Surrogate-model predictions

{"formula": "θ-Al2O3", "sg": "C2/m", "case": "Cu_i-H_i pair", "xc": "ML-estimated HSE06", "remark": "shallow levels aren't counted", "thermodynamic +2/0 level above the valence band [eV]": 3.66}